ML-r2SCAN+rVV10 gives Si13H21BrB2O in P-1 a mean electron effective mass of 2.52 electron masses. ML-r2SCAN predicts that Sr3LaH9 in Pmma has a mean electron effective mass of 0.93 electron masses. ML-r2SCAN predicts that LaAgOTe in Cmme has a mean electron effective mass of 0.78 electron masses. ML-r2SCAN+rVV10 gives Al2TlAgBrCl7 in P-3 a mean electron effective mass of 0.88 electron masses. ML-r2SCAN+rVV10 predicts that KCaBr2F in I222 has a mean electron effective mass of 0.43 electron masses. ML-HSE06 with spin-orbit coupling where it matters, over all directions gives La3AlVS7 in P63 (carriers: electrons) a mean electron effective mass of 3.1 electron masses. ML-r2SCAN+rVV10 gives Pd2SBr2 in P4 a mean electron effective mass of 0.91 electron masses. ML-r2SCAN+rVV10 gives Pb2C2Se6 in P21/c a mean electron effective mass of 0.62 electron masses.